# Estimates from a network trained on simulations (not simulated directly)

La2Zr2O7 (space group R-3m) by ML-DFT (r2SCAN) → static dielectric constant 35.9
KAsF6 (space group R-3) by ML-DFT (r2SCAN) → static dielectric constant 4.80
cubic plutonium dioxide (space group Fm3̄m) by ML-r2SCAN and HSE06 → static dielectric constant 19.2
triclinic Ca₄As₂Te (space group P1) by ML-r2SCAN and r2SCAN+rVV10 → static dielectric constant 16.4
monoclinic Gd₂GeO₅ (space group P2₁/c) by ML-r2SCAN and HSE06 → static dielectric constant 14.5
ReO3Cl (space group P21/c) by ML-r2SCAN and r2SCAN+rVV10 → static dielectric constant 5.13
Li2As3O10 (space group P21/m) by ML-r2SCAN+U, with HSE06's ε∞ → static dielectric constant 12.5
tetragonal In₂Al₃As₅ (space group I4̄m2) by ML-DFT (r2SCAN) → static dielectric constant 11.7
LaInHg3Se5 (space group Cmmm) by ML-DFT (r2SCAN) → static dielectric constant 29.1
monoclinic YLuO₃ (space group C2/m) by ML-r2SCANh → static dielectric constant 14.0
triclinic Sc₂Co₂O₇ (space group P1̄) by ML-r2SCAN+U and HSE06 → static dielectric constant 17.8
triclinic PbHf₂O₅ (space group P1̄) by ML-DFT (r2SCAN) → static dielectric constant 30.4